- Pu₅Pt₂Y₈ (Pmmn, No. 59): ML-r2SCAN predicted bandgap energy 0.00 eV
- ZnAl2O(BO3)2 (C2): ML-r2SCAN hole effective mass 7.3 m₀
- NaPtGa₂(010) slab (Cmcm, No. 63): ML-r²SCAN+rVV10 vacuum work function 2.73 eV
- Ta₂TiH₁₂C₁₅O₁₉ (P1̄, No. 2): ML-r²SCAN+rVV10 (remark: without LO-TO splitting) highest phonon wavenumber at q = 0 (without LO–TO splitting) 3508 1/cm
- Sc₅Ga₂Te₂(001) slab (Cmce, No. 64): ML-r2SCAN vacuum work function 3.31 eV
- LiTaTeO₆ (P4₂nm, No. 102): ML-r2SCAN predicted bandgap energy 2.87 eV
- NbSbO5 (C2/c): ML-r2SCAN shear modulus μ 102 GPa
- Mn₂Si(133) slab (Fddd, No. 70): ML-r2SCAN surface energy σ 1.69 J/m^2
- Sc₂O₃/In₂O₃/SiO₂-doped SnO₂ glass (8 mol% Sc₂O₃, 6.9 mol% In₂O₃ and 5.7 mol% SiO₂): ML-r²SCAN+rVV10 (remark: a learned potential made the glass) per-atom formation energy -2.06 eV/atom
- Sc₆ZnAl₃(100) slab (P2₁/m, No. 11): ML-RPBE RPBE adsorption energy of CO -2.65 eV
- interface of PbSnO₃ with BiScO₃, strained to KSbO₃ (001): an ML model of a dielectric-dependent hybrid + spin-orbit coupling (remark: this method failed a lab check) CBO (BiScO₃ relative to PbSnO₃) 0.72 eV
- largely disordered TiBe/HfO₂ interface: ML-r2SCAN (remark: a learned potential made the glass) unrelaxed work of adhesion 4.10 J/m^2
- Ba₂Zn₃F₁₀(101) slab (C2/m, No. 12): ML-r²SCAN+rVV10 ionization potential 7.45 eV
- glassy Ni₅₇Co₁₈Ti₁₈P₇: ML-r2SCAN (remark: a learned potential made the glass; the modulus is about 15% above a fully relaxed glass's) modulus of elasticity 135 GPa
- Hf2Mg9Ga4Au15 (P63/mmc): ML-r2SCAN unscreened plasma frequency 3.69 eV
- B₂O₃/SrO-doped SiO₂ glass (17 mol% B₂O₃ and 5.8 mol% SrO): ML-r²SCAN with HSE06's shift (remark: a learned potential made the glass; this method failed a lab check) predicted E_Tauc 7.58 eV